Predictions of a model fitted to DFT for known or invented materials (not first-principles results).

Calculations on Zr2Zn2Ga15Au7 [P4/mmm, #123] with ML-DFT-r2SCAN yield a bulk modulus of 100 GPa.
With ML-RPBE, we obtain for the (111) surface of NpGe3 [Pm-3m, #221] a H adsorption energy (RPBE) of 0.41 eV.
With ML-r²SCAN+rVV10, we obtain for Sr6Zn5As4I18Cl4 [P-1, #2] (remark: without LO-TO splitting) a highest Γ-point phonon frequency of 298 cm^-1.
Calculations on amorphous Sr0.6Ta0.4O1.6 on monolayer MoTe2 with ML-r²SCAN with hybrid band edges (remark: a learned potential made the glass; this method failed a lab check) yield a conduction-edge offset (Sr0.6Ta0.4O1.6 minus MoTe2) of 2.81 eV.
Calculations on H4C4ClO3 [P21/c, #14] with ML-r²SCAN+rVV10 yield a shear elastic modulus of 9.0 GPa.
Calculations on LaZn on GaN(10-10) with ML-r²SCAN with HSE06 band edges (remark: this method failed a lab check) yield an electron barrier height of 0.97 eV.
With ML-DFT-r2SCAN, we obtain for the (10-11) surface of YMoN3 [R-3, #148] a surface formation energy of 1.10 J m-2.
With ML-r²SCAN on a learned potential's paths, we obtain for migration of the F vacancy in SnHg2Br4F4 [C2/m, #12] (ion charge: -1, path: the easiest) a migration barrier of 0.49 eV.
Calculations on BaTmAl12InNi10 [C2] with ML-DFT-r2SCAN yield a plasma energy of 3.09 eV.
Calculations on ZnF2(110) [P42/mnm] contacted by Na(100) [Im-3m] with ML-r²SCAN+rVV10 with HSE06 band edges (remark: this method failed a lab check) yield an electron barrier height of 0.39 eV.
Calculations on Ac3LaCuSiN4F7 [P-1] with ML-DFT-r2SCAN yield an effective mass (holes) of 1.97 m₀.
With ML-DFT-r2SCAN, we obtain for amorphous Ta66Cu21Ir6Pt7 (remark: a learned potential made the glass; the modulus is about 15% above a fully relaxed glass's) a Young modulus of 146 GPa.
Calculations on SrGa4O7(110) [C2/c] contacted by NdPt2(111) [Fd-3m], lattice match 3 with ML-r²SCAN+rVV10 with HSE06 band edges (remark: this method failed a lab check; 4f levels left out) yield an electron barrier height of 0.34 eV.
Calculations on Ra2CeUO6 [P-1, #2] with ML-r²SCAN+U yield an average electron effective mass of 2.11 m₀.
Calculations on Ta2W2O11 [C2] with ML-DFT-HSE06 yield an estimated E_g of 3.63 eV.
With ML-DFT-r2SCAN, we obtain for As as a dilute alloying solute in Ru [P63/mmc, #194] a solution energy relative to the elemental solute of 0.75 eV.
With ML-DFT-r2SCAN, we obtain for V4Rh5Cu [P4/mmm, #123] a formation energy from the elements of -0.35 eV/atom.
Calculations on NiAl(110) on MgWO4(010) (wolframite structure) with ML-r²SCAN+rVV10 (remark: this method failed a lab check) yield an ideal work of separation of 0.62 J m-2.
Calculations on the a-SiO2–Ti3Cu interface with ML-DFT-r2SCAN (remark: a learned potential made the glass) yield an unrelaxed work of separation of 2.71 J m-2.
With ML-GW (G₀W₀@r²SCAN), we obtain for Na3H9O3NS [P212121, #19] an estimated E_g of 5.96 eV.
With ML-r²SCAN+rVV10, we obtain for the (601) surface of Rb6In2Ag3Te6As5 [Cm, #8] an E_vac − E_VBM of 3.92 eV.
Calculations on amorphous La58Ti42 oxynitride with 25% N with ML-r²SCAN+rVV10 (remark: a learned potential made the glass) yield a density of 5.50 g/cm^3.
With ML-DFT-r2SCAN, we obtain for Ga6Si2SO7 [I4mm, #107] a shear elastic modulus of 34.3 GPa.
Calculations on Zn2La2O5 [R3m, #160] with ML-DFT-r2SCAN (remark: without LO-TO splitting) yield a highest Γ-point phonon frequency of 632 cm^-1.
With ML-DFT-r2SCAN, we obtain for CaZn4TiO(PO4)4 [P4212, #90] an effective mass (holes) of 5.6 m₀.
With ML-DFT-r2SCAN, we obtain for Bi7Cu4S12 [C2/m] a plasma energy of 1.42 eV.
With ML-r²SCAN on a learned potential's paths, we obtain for migration of the Sr vacancy in SrSc2O4 [P21/m, #11] (ion charge: 2, path: the easiest) a migration barrier of 1.19 eV.
Calculations on amorphous Hf15As17S28Se40 with ML-r²SCAN+rVV10 (remark: a learned potential made the glass) yield a density of 4.82 g/cm^3.
Calculations on ThGe(100) [Fm-3m] grown on LaTaO4(100) [P21/c] with ML-r²SCAN+rVV10 (remark: this method failed a lab check) yield an ideal work of separation of 1.13 J m-2.
With ML-r²SCAN+rVV10, we obtain for Al(SeH)Se [Pm, #6] an effective mass (holes) of 0.91 m₀.
With ML-DFT-r2SCAN, we obtain for amorphous 59Al2O3-32Y2O3-9P2O5 (mol%) (remark: a learned potential made the glass) a static relative permittivity of 10.8.
With ML-DFT-r2SCAN, we obtain for LaY4Lu3HfP2N5 [P63/mmc, #194] a shear elastic modulus of 86 GPa.